Estimated by a model fitted to DFT

zircon (ZrSiO₄), gallium-vacancy pair (Ga_Zr–v_Si) by ML-predicted HSE06 -> pair binding energy (energy cost of separating the pair) for neutral defects 1.15 eV
C (space group Fd3̄m), diffusion of interstitial lanthanum, diamond-cubic, charge state +1 by ML-r2SCAN -> migration barrier 3.2 eV
Ge, silicon-cobalt pair (Si_Ge–Coᵢ) by surrogate HSE06 -> pair binding energy (energy cost of separating the pair) for (Si_Ge-Coᵢ)⁺¹ from Si_Ge⁰ + Coᵢ⁺¹ 0.04 eV
In1 P1, iodine-oxygen pair (I_P–O_P) by ML-estimated HSE06 -> pair binding energy (energy cost of separating the pair) for (I_P-O_P)⁰ from I_P⁰ + O_P⁰ 0.46 eV
monoclinic ZrO₂ (space group P2₁/c), sodium-antimony pair (Na_Zr–Sb_Zr) by ML-predicted HSE06 -> pair binding energy (energy cost of separating the pair) for (Na_Zr-Sb_Zr)⁻² from Na_Zr⁻³ + Sb_Zr⁺¹ 0.83 eV
monoclinic Ga₂O₃, magnesium-sodium pair (Mg_Ga–Na_Ga) by estimated HSE06 -> pair binding energy (energy cost of separating the pair) for Fermi level at the host's own trapped hole's level 0.74 eV
antiferrodistortive SrTiO₃, lutetium-tellurium pair (Lu_Sr–Te_O) by ML-estimated HSE06 -> pair binding energy (energy cost of separating the pair) for (Lu_Sr-Te_O)⁺¹ from Lu_Sr⁺¹ + Te_O⁰ 0.13 eV
Ga1 In1 O4 Zn1 (space group P2/m), calcium-vacancy pair (Ca_Zn–v_In), ordered arrangement of the alloy atoms by ML-HSE06 -> pair binding energy (energy cost of separating the pair) for (Ca_Zn-v_In)⁰ from Ca_Zn⁰ + v_In⁰ 0.38 eV
As1 Ga1, fluorine-hafnium pair (F_As–Hf_Ga) by ML-predicted HSE06 -> pair binding energy (energy cost of separating the pair) for neutral defects 1 eV
Si (space group Fd-3m), Zr migration by the vacancy mechanism, diamond-cubic, on Si's site, paired with a vacancy of Si, charge 0 by ML-predicted HSE06 -> migration barrier 2.27 eV
monoclinic HfO2 (space group P21/c), N on O's site next to Sn on Hf's site by ML-HSE06 (remark: shallow levels aren't counted) -> (+4/+5) CTL above the VBM 0.57 eV
4H-SiC, iron-hydrogen pair (Feᵢ–Hᵢ) by estimated HSE06 (remark: shallow levels aren't counted) -> (+1/+2) CTL above the VBM 0.84 eV
TiO2 (space group P42/mnm), Cu migration by the vacancy mechanism, rutile, on Ti's site, paired with a vacancy of Ti, charge -6 by estimated r2SCAN -> migration barrier 1.6 eV
Al1 N1, zinc-iron pair (Zn_Al–Feᵢ) by ML-estimated HSE06 -> pair binding energy (energy cost of separating the pair) for (Zn_Al-Feᵢ)⁻¹ from Zn_Al⁻¹ + Feᵢ⁰ 0.28 eV
cubic BN, aluminum-iodine pair (Al_B–I_N) by ML-predicted HSE06 -> pair binding energy (energy cost of separating the pair) for (Al_B-I_N)⁺² from Al_B⁰ + I_N⁺² -0.08 eV
O1 Zn1, diffusion of interstitial nitrogen, charge state 0 by ML-estimated r2SCAN -> migration barrier 1.7 eV
Hf1 O4 Zr1 (space group Pc), boron-nitrogen pair (B_Hf–Nᵢ), ordered arrangement of the alloy atoms by ML-predicted HSE06 -> pair binding energy (energy cost of separating the pair) for (B_Hf-Nᵢ)⁰ from B_Hf⁻¹ + Nᵢ⁺¹ 1.8 eV
N2 O1 Si2 (space group Cmc2₁), beryllium-cobalt pair (Beᵢ–Coᵢ) by surrogate HSE06 -> pair binding energy (energy cost of separating the pair) for (Beᵢ-Coᵢ)⁻¹ from Beᵢ⁰ + Coᵢ⁻¹ 0.91 eV
Ga1 N1, sulfur-lithium pair (S_N–Liᵢ) by ML-predicted HSE06 -> pair binding energy (energy cost of separating the pair) for (S_N-Liᵢ)⁺² from S_N⁺¹ + Liᵢ⁺¹ -0.42 eV
Ga1 P1, selenium-silicon pair (Se_P–Si_Ga) by ML-HSE06 (remark: shallow levels aren't counted) -> (0/+2) CTL above the VBM 2.01 eV
2H-MoS₂, iron-hydrogen pair (Feᵢ–Hᵢ) by estimated HSE06 -> pair binding energy (energy cost of separating the pair) for (Feᵢ-Hᵢ)⁰ from Feᵢ⁺¹ + Hᵢ⁻¹ 1.23 eV
F3 Y1 (space group Pnma), diffusion of interstitial chromium, orthorhombic, charge state 0 by surrogate r2SCAN -> migration barrier 1 eV
α-quartz SiO₂ (space group P3₂21), antimony-oxygen pair (Sb_Si–Oᵢ) by estimated HSE06 -> pair binding energy (energy cost of separating the pair) for (Sb_Si-Oᵢ)⁰ from Sb_Si⁺¹ + Oᵢ⁻¹ 2.18 eV
beta-Si₃N₄ (space group P6₃/m), germanium-yttrium pair (Ge_Si–Y_Si) by ML-estimated HSE06 -> pair binding energy (energy cost of separating the pair) for (Ge_Si-Y_Si)⁻¹ from Ge_Si⁰ + Y_Si⁻¹ -0.05 eV
O3 Sc2 (space group Ia3̄), diffusion of interstitial arsenic, bixbyite, charge state +5 by ML-estimated HSE06 -> migration barrier 2.34 eV